Estimated by a model fitted to DFT

monoclinic ordered Hf₀.₅Zr₀.₅O₂ (Pc, no. 7), defect pair of the Li interstitial and Ge at the Hf position, alloy in an ordered configuration
functional: ML-hybrid DFT (HSE06)
association energy (Fermi level at the host's own trapped hole's level, > 0 is attractive): 0.22 eV

rocksalt magnesium monoxide, defect pair of Sr at the Mg position and F at the O position
functional: estimated hybrid DFT (HSE06)
association energy ((F(O)-Sr(Mg))′ from F(O)• + Sr(Mg)× + 2 e⁻, > 0 is attractive): 0.61 eV

theta-Al2O3 (C2/m), Hf on Al's site next to P on O's site
functional: ML-predicted hybrid DFT (HSE06)
remark: shallow levels aren't counted
(2+/+) thermodynamic transition level above the valence band edge: 1.95 eV

monoclinic gallium sesquioxide, defect pair of the Be interstitial and Sn at the Ga position
functional: ML-estimated hybrid DFT (HSE06)
association energy ((Sn(Ga)-Beᵢ)• from Sn(Ga)• + Beᵢ×, > 0 is attractive): 0.29 eV

rhombohedral lanthanum aluminium oxide (R3̄c, no. 167), defect pair of Sn at the La position and Ag at the Al position
functional: ML-predicted hybrid DFT (HSE06)
association energy (neutral defects, > 0 is attractive): 3.84 eV

rocksalt zirconium(III) nitride (Fm3̄m, no. 225), N-vacancy-assisted migration of N-site In
functional: estimated DFT (r2SCAN)
migration barrier: 4.2 eV

rutile tin(IV) oxide (P4₂/mnm, no. 136), defect pair of a Sn monovacancy and C at the O position
functional: estimated hybrid DFT (HSE06)
remark: shallow levels aren't counted
(0/-) thermodynamic transition level below the conduction band edge: 0.13 eV

diamond (carbon), defect pair of the F interstitial and substitutional Ca
functional: estimated hybrid DFT (HSE06)
remark: shallow levels aren't counted
(+/0) thermodynamic transition level above the valence band edge: 0.99 eV

Cu2O (Pn-3m), C on O's site next to Ge on Cu's site
functional: ML-predicted hybrid DFT (HSE06)
remark: shallow levels aren't counted
(0/-) thermodynamic transition level above the valence band edge: 1.4 eV

zincblende cadmium(II) telluride (F4̄3m, no. 216), migration of the C interstitial, q = 0
functional: ML-predicted DFT (r2SCAN)
migration barrier: 0.66 eV

cubic indium monophosphide (F4̄3m, no. 216), defect pair of Zn at the In position and Fe at the In position
functional: estimated hybrid DFT (HSE06)
association energy ((Fe(In)-Zn(In))′′ from Fe(In)′ + Zn(In)′, > 0 is attractive): -0.33 eV

4H-carborundum, defect pair of Mg at the Si position and Ga at the C position
functional: estimated hybrid DFT (HSE06)
association energy (neutral defects, > 0 is attractive): 2.14 eV

wurtzite ZnO (P63mc), Si on Zn's site next to interstitial Co
functional: estimated hybrid DFT (HSE06)
association energy (Fermi level at the valence band maximum, > 0 is attractive): -2.05 eV

c-boron nitride, defect pair of Fe at the B position and Be at the B position
functional: ML-predicted hybrid DFT (HSE06)
association energy ((Be(B)-Fe(B))• from Be(B)′ + Fe(B)••, > 0 is attractive): 1.56 eV

bixbyite In2O3 (Ia-3), Y on In's site next to a vacancy of O
functional: ML-hybrid DFT (HSE06)
association energy (neutral defects, > 0 is attractive): -0.22 eV

polar orthorhombic hafnium(IV) oxide (Pca2₁, no. 29), defect pair of Y at the Hf position and As at the O position
functional: ML-predicted hybrid DFT (HSE06)
association energy ((As(O)-Y(Hf))× from As(O)• + Y(Hf)′, > 0 is attractive): 0.35 eV

baddeleyite (zirconium(IV) oxide), defect pair of the Na interstitial and Ga at the Zr position
functional: estimated hybrid DFT (HSE06)
association energy ((Ga(Zr)-Naᵢ)•• from Ga(Zr)• + Naᵢ•, > 0 is attractive): 0.47 eV

2H-tungsten(IV) selenide, defect pair of Sr at the W position and O at the Se position
functional: estimated hybrid DFT (HSE06)
remark: shallow levels aren't counted
(-/2-) thermodynamic transition level above the valence band edge: 0.83 eV

rhombohedral lithium metatantalate (R3c, no. 161), migration of the Au interstitial, q = -1
functional: ML-DFT (r2SCAN)
migration barrier: 0.96 eV

wurtzite gallium mononitride (P6₃mc, no. 186), defect pair of the Fe interstitial and Li at the Ga position
functional: ML-predicted hybrid DFT (HSE06)
association energy (neutral defects, > 0 is attractive): 4.98 eV

monoclinic indium gallium zinc oxide (P2/m, no. 10), defect pair of W at the In position and B at the Zn position, alloy in an ordered configuration
functional: surrogate hybrid DFT (HSE06)
remark: shallow levels aren't counted
(3+/2+) thermodynamic transition level above the valence band edge: 2.45 eV

diamond cubic elemental silicon (Fd3̄m, no. 227), defect pair of the Cr interstitial and substitutional Te
functional: estimated hybrid DFT (HSE06)
association energy ((Te(Si)-Crᵢ)× from Te(Si)× + Crᵢ×, > 0 is attractive): 0.75 eV

α-quartz SiO2 (P3221), Sn on Si's site next to Sr on Si's site
functional: estimated hybrid DFT (HSE06)
association energy ((Sn(Si)-Sr(Si))• from Sn(Si)× + Sr(Si)•, > 0 is attractive): 0.6 eV

La2O3 (P-3m1), Cu migration by the vacancy mechanism, hexagonal, on La's site, paired with a vacancy of La, charge -5
functional: surrogate DFT (r2SCAN)
migration barrier: 1.28 eV

beta-Si3N4 (P63/m), vacancy of N next to interstitial Be
functional: ML-predicted hybrid DFT (HSE06)
remark: shallow levels aren't counted
(3+/+) thermodynamic transition level above the valence band edge: 0.72 eV

fcc gold (Fm3̄m, no. 225), Au-vacancy-assisted migration of Au-site C
functional: ML-predicted DFT (r2SCAN)
migration barrier: 0.43 eV

zincblende gallium monoarsenide (F4̄3m, no. 216), defect pair of the Na interstitial and Mn at the Ga position
functional: ML-predicted hybrid DFT (HSE06)
remark: shallow levels aren't counted
(+/0) thermodynamic transition level above the valence band edge: 0.09 eV

zincblende aluminium arsenide (F4̄3m, no. 216), migration of the O interstitial, q = 0
functional: ML-DFT (r2SCAN)
migration barrier: 2.06 eV

TiO2 (I41/amd), P migration by the interstitial mechanism, anatase, charge +3
functional: ML-DFT (r2SCAN)
migration barrier: 1.67 eV

ZnTe (F-43m), Re on Zn's site next to interstitial vanadium (V, which isn't a vacancy)
functional: estimated hybrid DFT (HSE06)
remark: shallow levels aren't counted
(+/0) thermodynamic transition level above the valence band edge: 1.33 eV

diamond-cubic Ge (Fd-3m), Sb on Ge's site next to interstitial Cl
functional: surrogate hybrid DFT (HSE06)
association energy ((Sb(Ge)-Clᵢ)•• from Sb(Ge)• + Clᵢ•, > 0 is attractive): -0.3 eV

cubic boron monoarsenide, defect pair of the C interstitial and Al at the B position
functional: surrogate hybrid DFT (HSE06)
association energy (Fermi level in the middle of the gap, > 0 is attractive): 0.25 eV